ML-r2SCAN predicts that Nb6Te4Se2O27 in I-42m has an effective mass of holes in the c direction of 9 m_e.
ML-r2SCAN predicts that Ti3Al2Ga4 in C2/m has a ⟨ε2^inter⟩ (800–2500 nm) of 33.
ML-r2SCAN+rVV10 gives orthorhombic Al-Zn compound Al5Zn6 in Immm an optical absorption per unit volume of a small spherical particle in water between 400 and 700 nm of 4.8 μm²/μm³.
ML-r2SCAN predicts that PtAgTi2 in Fm-3m has an interband imaginary permittivity ε″ at 5 eV of 10.
ML-r2SCAN+rVV10 predicts that P6_3/mmc Ta2GaC(0001) deposited on F-43m InSb(110) has an interface dipole potential step ΔV of 1.0 eV.
ML-r2SCAN+U gives hexagonal zinc platinum oxide Zn2Pt3O8 in P6_3mc (calculated at 300 K) a wavenumber below which vibrational modes carry 50% of the heat current of 58 cm-1.
ML-r2SCAN gives monoclinic lanthanum dysprosium yttrium arsenide LaDy2YAs4 in Cm an elastic modulus c11 of 148 GPa.
ML-r2SCAN+rVV10 gives Fm-3m Pt(111) deposited on Fm-3m Co(111), lattice match 3 a junction contact potential of 0.6 eV.